Surrogate-model predictions

Crystal; Symmetry; System; Theory; Remark; Result
m-hafnium oxide; -; (Mo_Hf + C_O) complex; ML-HSE06 hybrid DFT; -; E_bind for (C_O–Mo_Hf)^{+6} from C_O^{+4} + Mo_Hf^{+2} (positive means attraction) -1.07 eV
α-quartz silica; -; (F_i + Cu_Si) complex; surrogate HSE06 hybrid DFT; -; E_bind for Fermi level in the middle of the gap (positive means attraction) -0.18 eV
zirconia; P2_1/c, monoclinic; vanadium hopping between interstitial positions, monoclinic, +4 charge state; ML-predicted r2SCAN meta-GGA; -; migration barrier 2.29 eV
4H-silicon carbide; P6_3mc, hexagonal; (Sc_C + Cl_C) complex; ML-HSE06 hybrid DFT; -; E_bind for (Cl_C–Sc_C)^{-2} from Cl_C^{-1} + Sc_C^{-1} (positive means attraction) 0.33 eV
beta-Ga2O3; C2/m; S on O's site next to interstitial N; ML-HSE06 hybrid DFT; shallow levels aren't counted; (+5/+3) defect level above the top of the valence band 0.87 eV
hexagonal gallium nitride; -; (Ga_i + V_N) complex; ML-HSE06 hybrid DFT; shallow levels aren't counted; (0/-1) defect level below the bottom of the conduction band 0.03 eV